Machine-learning estimates, not calculations

## 2H-WS2, interstitial Fe next to a S vacancy
ML-estimated HSE06 results
remark: shallow levels aren't counted
transition level below conduction band (+1/0): 0.84 eV

## quartz (SiO2) [P3_221], Na replacing Si next to N replacing O
ML-predicted HSE06 results
remark: shallow levels aren't counted
transition level below conduction band (-1/-2): 3.37 eV

## bixbyite In2O3 [Ia-3], Al replacing In next to Ag replacing In
estimated HSE06 results
remark: shallow levels aren't counted
transition level below conduction band (-1/-2): 1 eV

## diamond-cubic Ge, interstitial H next to interstitial C
ML-predicted HSE06 results
remark: shallow levels aren't counted
transition level below conduction band (0/-1): 0.22 eV

## monoclinic Ga2O3, interstitial Cl next to Se replacing O
ML-HSE06 results
remark: shallow levels aren't counted
transition level below conduction band (0/-1): 0.6 eV

## zinc-blende InP, Na replacing In next to Ga replacing P
ML-estimated HSE06 results
remark: shallow levels aren't counted
transition level below conduction band (+2/0): 0.61 eV

## wurtzite AlN [P63mc], Te on N's site next to interstitial Mn
surrogate HSE06 results
remark: shallow levels aren't counted
transition level below conduction band (0/-1): 0.05 eV

## m-HfO2, interstitial N next to Y replacing Hf
surrogate HSE06 results
remark: shallow levels aren't counted
transition level below conduction band (+1/0): 3.48 eV

## cubic Y2O3, S replacing O next to Ca replacing Y
estimated HSE06 results
remark: shallow levels aren't counted
transition level below conduction band (+5/+3): 5.29 eV

## hexagonal La2O3 [P-3m1], Zr replacing La next to Te replacing O
surrogate HSE06 results
remark: shallow levels aren't counted
transition level below conduction band (+5/+3): 4.22 eV

## beta-Si3N4 [P63/m], Ca on Si's site next to interstitial C
estimated HSE06 results
remark: shallow levels aren't counted
transition level below conduction band (+1/0): 4.9 eV

## periclase (MgO), Zr replacing Mg next to Te replacing O
estimated HSE06 results
remark: shallow levels aren't counted
transition level below conduction band (+2/+1): 1.83 eV

## tetragonal SrTiO3, Hf replacing Sr next to B replacing Ti
surrogate HSE06 results
remark: shallow levels aren't counted
transition level below conduction band (+1/0): 0.06 eV

## InGaZnO4 [P2/m], interstitial Fe next to interstitial Cr, ordered alloy structure
estimated HSE06 results
remark: shallow levels aren't counted
transition level below conduction band (+1/0): 0.05 eV

## 2H-MoS2 [P6_3/mmc], Sr replacing Mo next to Sn replacing Mo
ML-HSE06 results
remark: shallow levels aren't counted
transition level below conduction band (0/-1): 1.22 eV

## wurtzite GaN, Te replacing N next to Li replacing Ga
estimated HSE06 results
remark: shallow levels aren't counted
transition level below conduction band (+2/+1): 2.35 eV

## BN [F-43m], As on B's site next to interstitial H
ML-HSE06 results
remark: shallow levels aren't counted
transition level below conduction band (0/-1): 1.04 eV

## corundum (Al2O3), Zn replacing Al next to an O antisite on the Al site
surrogate HSE06 results
remark: shallow levels aren't counted
transition level below conduction band (+1/0): 6.77 eV

## zinc-blende GaAs, Ti replacing Ga next to Sb replacing Ga
surrogate HSE06 results
remark: shallow levels aren't counted
transition level below conduction band (+2/+1): 0.09 eV

## 4H-SiC, Si vacancy next to Te replacing Si
ML-predicted HSE06 results
remark: shallow levels aren't counted
transition level below conduction band (0/-1): 1.07 eV

## cubic Sc2O3 [Ia-3], Al on Sc's site next to Ti on Sc's site
ML-estimated HSE06 results
remark: shallow levels aren't counted
transition level below conduction band (0/-1): 0.78 eV

## cubic BAs [F-43m], C on As's site next to Ta on B's site
surrogate HSE06 results
remark: shallow levels aren't counted
transition level below conduction band (+1/0): 0.73 eV

## 2H-WSe2 [P6_3/mmc], O replacing Se next to Hf replacing W
ML-estimated HSE06 results
remark: shallow levels aren't counted
transition level below conduction band (0/-1): 1.24 eV

## rhombohedral LaAlO3 [R-3c], W replacing Al next to Mg replacing Al
ML-estimated HSE06 results
remark: shallow levels aren't counted
transition level below conduction band (+2/+1): 2.32 eV

## zinc-blende AlAs, Ti replacing Al next to C replacing Al
ML-predicted HSE06 results
remark: shallow levels aren't counted
transition level below conduction band (0/-1): 0.32 eV

## sinoite (Si2N2O), Ta replacing Si next to As replacing O
ML-predicted HSE06 results
remark: shallow levels aren't counted
transition level below conduction band (+2/+1): 6.11 eV

## α-quartz GeO2, W replacing Ge next to Si replacing Ge
surrogate HSE06 results
remark: shallow levels aren't counted
transition level below conduction band (+2/+1): 2.64 eV

## diamond cubic Si, substitutional F next to substitutional Ag
ML-predicted HSE06 results
remark: shallow levels aren't counted
transition level below conduction band (+1/0): 0.45 eV